We used a machine-learned model to estimate what the named method would give for every value below; these are not calculations or measurements. Some random noise has been added.

The value we adopt for the ML-estimated HSE06 binding energy (separated minus paired, all defects neutral) of the 1NN complex of Ni occupying one Si site with substitutional C on the Si site in SiGe (F-43m) is about 0.2 eV.
Estimated interstitial trapping energy for the complex formed when interstitial Fe joins the vacancy-centred Sb4V cluster in Ge (remark: all defects neutral) (ML-estimated HSE06): about 2.2 eV.
For reference, the ML-estimated r2SCAN minimum segregation energy (interface minus semiconductor interior, at the most favourable site) for amorphous Ga2O3 on Si(001) with N occupying one Si site at the interface (remark: an idealized interface; a learned potential made the glass) is -1.90 eV.
The ML-estimated r2SCAN+rVV10 prediction for the relaxed interfacial work of separation of the Sr(111)/N-ended ε-Fe2N-type Ta2N(-12-11) interface with 3.9e14 atoms/cm² of Zr (remark: this method has passed no lab check, and failed one on pairs that react) is 1.84 J/m2.
For the interfacial work of separation (both surfaces relaxed, impurity retained by the one that binds it more strongly) for a layer of In(101) on a substrate of Sr-ended cubic perovskite-type SrVO3(001) with a sheet density of 1.1e15 C atoms per cm² sandwiched between them (remark: not checked against measurements), the ML-estimated r2SCAN value is about 0.4 J/m².
For the nearest-neighbour pair of Li substituting for Ge and F on the Si sublattice in SiGe, we find the ML-estimated HSE06 pair binding energy (energy of the isolated neutral defects minus that of the neutral pair) to be about 3.61 eV.
Going by ML-estimated HSE06, the binding energy (energy released when two neutral defects form a neutral pair) for the Te-on-O substitution paired with substitutional Re on the Hf site at nearest-neighbour distance in hafnon, HfSiO4 should be about 2.4 eV.
Using ML-estimated HSE06, we find that the neutral-state binding energy for the first-neighbour pair formed by one Pd atom in an interstitial position and a single Nb interstitial in anatase TiO2 is about 0.3 eV.
For reference, the ML-estimated r2SCAN+rVV10 work of separation (relaxed, with the impurity staying on whichever surface gives the lower energy) for the Hf(0001)/polar orthorhombic hafnia-type ZrO2(210) interface after the addition of 0.58 ML of Mg (remark: this method failed a lab check: a work of adhesion's change between two substrates) is 1.89 J/m2.
Here the neutral binding energy (referenced to the two isolated neutral defects, positive if pairing is favoured) for Fe on the Ga sublattice immediately neighbouring Ca substituting for Ga in GaP (F-43m) is given by ML-estimated HSE06 as 0.7 eV.
For reference, the ML-estimated r2SCAN work of adhesion (energy per area to part the interface into relaxed surfaces, leaving the impurity where the energy is lower) for the Cd(0001)/rock salt-type CaO(110) stack with 3/4 ML of Cl between the layers (remark: not checked against measurements) is 1.5 J/m2.
Here the segregation energy (minimum dopant energy over interface sites minus its energy within the semiconductor) for S on the Si sublattice placed at the PdGe (MnP type)-on-Si(111) interface (remark: an idealized interface) is given by ML-estimated r2SCAN as about -1.4 eV.
Method: ML-estimated HSE06; property: binding energy of the added interstitial; structure: interstitial C held at the dopant-decorated vacancy Zn2V in Si (Fd-3m) (remark: all defects neutral); value: 4.73 eV.
Estimated segregation energy per atom (most stable interface position minus a position inside the semiconductor) for one N atom in place of a host Si atom placed at the Ni-on-Si(001) interface (remark: an idealized interface) (ML-estimated r2SCAN): -2.3 eV.
Within ML-estimated HSE06, the defect-defect binding energy for Mg occupying one Si site with O on the Ge sublattice as its nearest neighbour in SiGe, ordered as zinc blende (the real alloy is random) (remark: all defects neutral) comes to about 2.6 eV.
Note that the ML-estimated HSE06 pairing energy (isolated neutral defects minus neutral pair, positive if bound) for the nearest-neighbour pair of Sb occupying one O site and a single Li interstitial in Al2O3 (R-3c) is 3.44 eV.
For the total binding energy (fully separated minus clustered, neutral charge states throughout) for a monovacancy with two Mg and one Be substituted in its first shell in Si (Fd-3m), the ML-estimated HSE06 value is 5.2 eV.
